Machine-learning estimates, not calculations

Calculations on a cubic Ir(110)/tetragonal AlInAs2(112) [zincblende (110)] stack with ML-predicted r2SCAN+rVV10 (remark: this method failed a lab check: work of separation) yield a separation work of 3.18 J m⁻².

Calculations on a tetragonal NbAs(001)/orthorhombic ScAlN2(110) [wurtzite (10-10)] stack with ML-predicted r2SCAN+rVV10 (remark: this method failed a lab check: work of separation) yield a separation work of 2.87 J m⁻².

Calculations on Rh(111) on CoSi2(110) (fluorite structure) with ML-predicted r2SCAN+rVV10 (remark: this method has passed no lab check, and failed one on pairs that react) yield an ideal work of separation (W_sep) of 4.64 J m⁻².

Calculations on a cubic ZrRh3(100)/chalcopyrite-type CuPN2(101) stack with ML-predicted r2SCAN+rVV10 (remark: this method failed a lab check: work of separation) yield a separation work of 3.49 J m⁻².

Calculations on a cubic V3Sb(111)/fcc Pt(111) stack with ML-predicted r2SCAN+rVV10 yield a separation work of 5.11 J m⁻².

With ML-predicted r2SCAN+rVV10, we obtain for a rhombohedral Ba2BiSbO6(10-14)/cubic ScPtSb(110) stack a separation work of 1.89 J m⁻².

With ML-predicted r2SCAN+rVV10, we obtain for Pm-3m ScPt(110) on P63/mmc Tl(10-10) a separation work of 1.41 J m⁻².

Calculations on a tetragonal Mo3B2(110)/tetragonal Ta2Ni(110) stack with ML-predicted r2SCAN+rVV10 yield a separation work of 6.03 J m⁻².

With ML-predicted r2SCAN+rVV10, we obtain for a face-centered cubic Ni(111)/orthorhombic Hf3AlN(010) stack a separation work of 4.79 J m⁻².

Calculations on C2/m Ni3Sn4(20-1) on P63/mmc AuSn(10-11) with ML-predicted r2SCAN+rVV10 yield a separation work of 1.81 J m⁻².

Calculations on P63/mmc NiSb(10-11) on P63/mmc BN(0001) with ML-predicted r2SCAN+rVV10 (remark: this method failed a lab check: work of separation) yield a separation work of 0.59 J m⁻².

Calculations on a cubic HfN(100)/monoclinic Sc2Si2O7(110) stack with ML-predicted r2SCAN+rVV10 (remark: this method failed a lab check: work of separation) yield a separation work of 1.86 J m⁻².

With ML-predicted r2SCAN+rVV10, we obtain for P42/mnm GeO2(100) on Ama2 Sr2SnS4(100) a separation work of 0.32 J m⁻².

Calculations on Pb(001) on top of La2O3(0001) with ML-predicted r2SCAN+rVV10 (remark: this method failed a lab check: a work of adhesion's change between two substrates) yield an ideal work of separation (W_sep) of 0.4 J m⁻².

With ML-predicted r2SCAN+rVV10, we obtain for a trigonal Ni2In3(0001)/hexagonal Sm(0001) stack a separation work of 2.49 J m⁻².

Calculations on a tetragonal Ba2Nb5O9(001)/cubic ThN(100) stack with ML-predicted r2SCAN+rVV10 yield a separation work of 1.89 J m⁻².

With ML-predicted r2SCAN+rVV10, we obtain for an orthorhombic YGe3(010)/tetragonal YSi2(001) stack a separation work of 2.48 J m⁻².

With ML-predicted r2SCAN+rVV10, we obtain for a cubic ScPt(111)/fluorite-type PtIn2(111) stack a separation work of 2.58 J m⁻².

Calculations on a tetragonal Ti3Ge(110)/cubic SrTe(100) stack with ML-predicted r2SCAN+rVV10 (remark: this method failed a lab check: work of separation) yield a separation work of 1.08 J m⁻².

Calculations on a rhombohedral InSe(0001)/cubic CaSe(100) stack with ML-predicted r2SCAN+rVV10 yield a separation work of 0.25 J m⁻².

Calculations on a tetragonal Cu2CdSnS4(001)/cubic C(100) stack with ML-predicted r2SCAN+rVV10 yield a separation work of 2.03 J m⁻².

Calculations on a cubic ZrRu(110)/hexagonal WSe2(0001) stack with ML-predicted r2SCAN+rVV10 (remark: this method failed a lab check: work of separation) yield a separation work of 1.22 J m⁻².

With ML-predicted r2SCAN+rVV10, we obtain for a hexagonal Re(0001)/tetragonal LaOF(100) stack (remark: this method failed a lab check: work of separation) a separation work of 1.12 J m⁻².

Calculations on a hexagonal C(0001)/tetragonal SrS2(100) stack with ML-predicted r2SCAN+rVV10 (remark: this method failed a lab check: work of separation) yield a separation work of 0.27 J m⁻².

With ML-predicted r2SCAN+rVV10, we obtain for a hexagonal Ru(10-11)/orthorhombic Pd3B(001) stack a separation work of 3.93 J m⁻².

With ML-predicted r2SCAN+rVV10, we obtain for P-3m1 Ag2F(01-11) on P-3m1 PtTe2(0001) a separation work of 0.78 J m⁻².

With ML-predicted r2SCAN+rVV10, we obtain for P3112 V6C5(0001) on P42/mnm GeO2(101) (remark: this method failed a lab check: work of separation) a separation work of 3.51 J m⁻².

Calculations on Fm-3m LaTe(100) on Pm-3m PdCu3(100) with ML-predicted r2SCAN+rVV10 yield a separation work of 2.13 J m⁻².

With ML-predicted r2SCAN+rVV10, we obtain for an orthorhombic PdSi(101)/orthorhombic Y3Ge5(010) stack a separation work of 1.96 J m⁻².

Calculations on a cubic Nb3Sn(110)/L10 MnPt(110) stack with ML-predicted r2SCAN+rVV10 yield a separation work of 4.04 J m⁻².

With ML-predicted r2SCAN+rVV10, we obtain for Pm-3m BaNbO3(110) on Immm LiC(101) (remark: this method failed a lab check: work of separation) a separation work of 1.29 J m⁻².

With ML-predicted r2SCAN+rVV10, we obtain for a rhombohedral Y2C(0001)/hexagonal NdGa2(0001) stack a separation work of 2.49 J m⁻².